NaV₃O₅(PO₄)₂ (Pna2₁, orthorhombic) | ML-r²SCAN | effective LO phonon energy ħω_LO 72 meV
MgHgBe₂S₄ (I-42m, tetragonal) | ML-r²SCAN | effective LO phonon energy ħω_LO 42 meV
cesium calcium hydride (Pm-3m, cubic) | ML-r²SCAN | effective LO phonon energy ħω_LO 97 meV
SnTiO₄ (P2/c, monoclinic) | ML-r²SCAN | effective LO phonon energy ħω_LO 81 meV
Y3Zn3In7Te9S6 (P21/m) | ML-r²SCAN+rVV10 and r²SCAN | effective LO phonon energy ħω_LO 22 meV
Ag2Ga2Te3Se (C2) | ML-r²SCAN+rVV10 and r²SCAN | effective LO phonon energy ħω_LO 23 meV
potassium plumbite (P-1, triclinic) | ML-r²SCAN | effective LO phonon energy ħω_LO 38 meV
ZnGeAsP (Cc, monoclinic) | ML-r²SCAN | effective LO phonon energy ħω_LO 37 meV